# Output of a DFT surrogate

We ran ML-r2SCAN+rVV10 on a-As–Te–Se (4 at.% As, 66 at.% Te and 30 at.% Se) (remark: a learned potential made the glass) and found that its E_form is 0.11 eV/atom.
We ran ML-r2SCAN+rVV10 on amorphous C94La6 at 3.218 g/cm³ (remark: a learned potential made the glass) and found that its E_form is 0.56 eV/atom.